Rh7B3 [P63mc], (10-10) surface | ML-r2SCAN | vacuum work function 4.82 eV
BaSc3O5 [Cmcm], (100) surface | ML-r2SCAN | vacuum work function 2.56 eV